Machine-learning estimates, not calculations

| Crystal | Functional | Remark | Work of separation [J/m2] |
|---|---|---|---|
| Fe(110) coating on Si3N4(10−10) (β-silicon nitride structure) | estimated r2SCAN+rVV10 | this method failed its lab check | 3.14 |
| I-42d AgGaSe2(110) on Fm-3m NaH(100) | estimated r2SCAN+rVV10 | - | 0.38 |